Estimates for ideal, clean interfaces

## hexagonal chromium aluminum carbide (0001)/monoclinic Nb6C5(11-1) junction
estimated r2SCAN+rVV10 results
ideal work of separation: 4.13 J/m²

## tetragonal Zr3Te(110)/tetragonal tantalum arsenide (103) junction
estimated r2SCAN+rVV10 results
ideal work of separation: 3.52 J/m²

## hexagonal magnesium(0001)/WC-type zirconium monotelluride (10-11) junction
estimated r2SCAN+rVV10 results
ideal work of separation: 1.44 J/m²

## hexagonal BaAg5(10-10)/fcc cobalt(111) junction
estimated r2SCAN+rVV10 results
ideal work of separation: 2.18 J/m²